Estimated by a model fitted to DFT

4H-SiC, H interstitial paired with the Al_C substitutional defect at nearest-neighbour distance | ML-HSE06 | binding energy of the pair in charge state 0: 1.68 eV
quartz (SiO2) (space group P3221), K_Si substitution paired with S in place of one O atom | surrogate HSE06 (remark: shallow levels aren't counted) | transition level above valence band (+2/+1): 2.12 eV